Values estimated by a neural network.

ML-r²SCAN+rVV10 run on a-Si0.49Y0.36Ti0.15O1.82 (remark: a learned potential made the glass) finished: formation energy per atom (E_form) = -3.35 eV/atom
ML-r²SCAN+rVV10 run on monolayer α-In2Se3 (tetrahedral In down) in contact with Al (100) finished: work of adhesion W_adh for rigid separation = 0.29 J m-2
ML-r²SCAN run on Fe0.56Y0.32B0.08P0.04 amorphous alloy (remark: a learned potential made the glass) finished: mass density = 5.75 g/cc
ML-r²SCAN+rVV10 run on a-SiAlZrOxNy (Si:Al:Zr = 55:34:11, O:N = 76:24) (remark: a learned potential made the glass) finished: Young's modulus = 129 GPa
an ML model of a dielectric-dependent hybrid + spin-orbit coupling run on YInO3/Sr0.5Ca0.5Zr0.75Ti0.25O3 on PrScO3(001) (remark: this method failed a lab check) finished: CBO (Sr0.5Ca0.5Zr0.75Ti0.25O3 relative to YInO3) = -0.53 eV
ML-r²SCAN+rVV10 run on BaSrCdSe3 (Cmcm) finished: electron effective mass m* = 0.31 m₀
ML-HSE06 + spin-orbit coupling run on Ge/Si0.1875Ge0.71875Sn0.09375 on GaAs(110) (remark: this method failed a lab check) finished: VBO (Ge relative to Si0.1875Ge0.71875Sn0.09375) = -0.04 eV
ML-r²SCAN run on Pd2SbTe3 (P-3m1) finished: estimated electronic band gap = 0.00 eV
ML-r²SCAN run on (10-10)-oriented HoLiPb surface (P63mc) finished: workfunction = 3.08 eV
ML-r²SCAN+rVV10 run on amorphous Ge42In12Se46 (remark: a learned potential made the glass) finished: mass density = 5.11 g/cc
ML-r²SCAN run on HfIn8Al3 (P3m1) finished: ΔEf = 0.02 eV/atom
ML-HSE06 run on SrCe2Ga6Se12 (Pna21) finished: estimated electronic band gap = 2.42 eV
ML-r²SCAN run on Ir (Im-3m), dilute Sn solute finished: solution enthalpy referenced to the pure solute element = 0.51 eV
ML-r²SCAN run on La3Co3Bi (P63/m) finished: estimated electronic band gap = 0.00 eV
ML-r²SCAN+rVV10, quasi-harmonic to first order run on BaInCuTe3 (Cmcm) finished: average linear CTE at room temperature (r2SCAN) = 18.9 ppm/K
ML-r²SCAN+rVV10 run on Tl2InTaS5 (P-1) finished: electron effective mass m* = 0.69 m₀
ML-r²SCAN+rVV10 run on a-Sb0.08Te0.09Se0.83 (remark: a learned potential made the glass) finished: Young's modulus = 13.8 GPa
ML-r²SCAN run on RbLiS (P4/nmm) finished: εs = 8.1
ML-r²SCAN+rVV10 run on a-Sn0.74Ta0.15In0.11O2.02 (remark: a learned potential made the glass) finished: mass density = 6.86 g/cc
an ML model of a dielectric-dependent hybrid + spin-orbit coupling run on β-Ga2O3/β-Al1.5In0.5O3 heterojunction, strained to β-In0.25Ga1.75O3 (001) (remark: this method failed a lab check) finished: VBO (β-Ga2O3 relative to β-Al1.5In0.5O3) = 0.33 eV
ML-r²SCAN+rVV10 run on TeZr2O2 (P-3m1) finished: B0 = 153 GPa
ML-HSE06 run on Ni3(SbO4)2 (P21/c) finished: clamped-ion dielectric permittivity ε(∞) = 3.97
ML-r²SCAN run on amorphous Cu73P27 oxide (remark: a learned potential made the glass) finished: static dielectric constant = 10.0
ML-r²SCAN+rVV10 run on Fm-3m NbN(100) on F-43m CdS(100) (remark: this method failed a lab check) finished: W_sep = 1.06 J m-2